{"formula": "Th₂Fe₂Si₂N", "sg": "C2/m, #12", "xc": "ML-r2SCAN", "bulk modulus B_0 [GPa]": 120}
{"formula": "CdIn₂Pb₄W₂O₁₄", "sg": "Fd3̄m, #227", "xc": "ML-r2SCAN", "bulk modulus B_0 [GPa]": 145}
{"formula": "BiNb₃₈O₃₉", "sg": "Pmmm, #47", "xc": "ML-r2SCAN", "bulk modulus B_0 [GPa]": 255}
{"formula": "Ta₂Pd₄Pt", "sg": "C2/m, #12", "xc": "ML-r2SCAN", "bulk modulus B_0 [GPa]": 234}
{"formula": "Y₁₅ZnFe₄Ge₂", "sg": "Cmcm, #63", "xc": "ML-r2SCAN", "bulk modulus B_0 [GPa]": 54}
{"formula": "Ca₃Pm₃Tl₂ON", "sg": "R3m, #160", "xc": "ML-r2SCAN+rVV10", "bulk modulus B_0 [GPa]": 69}
{"formula": "NaHf₃N₄", "sg": "Pm3̄m, #221", "xc": "ML-r2SCAN", "bulk modulus B_0 [GPa]": 240}
{"formula": "AgGaI₃Br", "sg": "Pnma, #62", "xc": "ML-r2SCAN+rVV10", "bulk modulus B_0 [GPa]": 12}